Machine-learning estimates, not calculations

SiC (space group F-43m), Mo_i with charge +3, 3C by estimated r2SCAN -> activation energy for migration 2.59 eV